Predictions of a model fitted to DFT (not first-principles results)

We ran ML-r2SCAN+rVV10 on amorphous Sn18.4Ge7.7W4.2Al1.9O67.7 (remark: a learned potential made the glass) and found that its mass density (ρ) is 5.84 g/cc.